Estimated by a model fitted to DFT

formula & symmetry & case & method & remark & result \\
\hline
zinc-blende Si$_{0.5}$Ge$_{0.5}$ & - & pair made of Co at the Si position and Ba at the Si position (CoSi–BaSi), an ordered alloy & surrogate HSE06 & shallow levels aren't counted & transition level above valence band (-1/-2) 0.93 eV \\
diamond-cubic Ge & Fd-3m & Mo on Ge's site next to Sn on Ge's site & surrogate HSE06 & shallow levels aren't counted & transition level above valence band (+2/+1) 0.33 eV \\